Learned estimates of DFT results for materials that may not exist:

Formula, Symmetry, Case, Functional, Migration barrier E_m [eV]
LuAgBi2Te5, Pm, "Ag migration by the vacancy mechanism, charge: 1, path: the easiest", ML-r2SCAN+rVV10 on a learned potential's paths, 0.86
Ca2CoSbO6, C2/m, "vacancy-mediated Ca self-diffusion, ion charge: 2, path: the easiest", ML-r2SCAN+U on a learned potential's paths, 2.23
Sr2CoSbO6, C2/m, "vacancy-mediated Sr self-diffusion, ion charge: 2, path: the easiest", ML-r2SCAN+U on a learned potential's paths, 2.95
CuHgMn2O6, P1, "Hg migration by the vacancy mechanism, charge: 3, path: the easiest", ML-r2SCAN+U on a learned potential's paths, 1.38
Mg5TiPd6, Cmmm, "vacancy-mediated Mg self-diffusion, path: the easiest", ML-r2SCAN on a learned potential's paths, 0.73
Rb2CaV2O7, P2_1/c, "vacancy-mediated vanadium self-diffusion, ion charge: 2, path: the easiest", ML-r2SCAN on a learned potential's paths, 1.61
LiTaSeS, P6_3mc, "vacancy-mediated S self-diffusion, ion charge: -2, path: the easiest", ML-r2SCAN+rVV10 on a learned potential's paths, 2.13
AgNbWO6, P-31c, "vacancy-mediated W self-diffusion, ion charge: 2, path: the easiest", ML-r2SCAN on a learned potential's paths, 2.38
AgCoUO4, Imma, "Ag hopping between interstitial positions, ion charge: 1, path: the easiest", ML-r2SCAN+U on a learned potential's paths, 0.03
Pd13Ge3, Pm-3m, "vacancy-mediated Pd self-diffusion, path: the easiest", ML-r2SCAN on a learned potential's paths, 0.63
TlCuNiHgF10, C2/c, "F hopping between interstitial positions, ion charge: -1, path: the easiest", ML-HSE06 on a learned potential's paths, 0.51
Ba3Ti2O7, I4/mmm, "Ba migration by the interstitial mechanism, charge: 2, path: the easiest", ML-HSE06 on a learned potential's paths, 0.90
In8SbAs7, F-43m, "In migration by the vacancy mechanism, charge: 3, path: the easiest", ML-HSE06 on a learned potential's paths, 1.65
Ca2BeGe2O7, P-42_1m, "vacancy-mediated O self-diffusion, ion charge: -2, path: the easiest", ML-r2SCAN on a learned potential's paths, 0.52
LiAlS2 (lithium aluminum disulfide), I-42d, "Li hopping between interstitial positions, ion charge: 1, path: the easiest", ML-HSE06 on a learned potential's paths, 0.48
Mg2ZnS3, Ama2, "Mg migration by the interstitial mechanism, charge: 2, path: the easiest", ML-HSE06 on a learned potential's paths, 0.85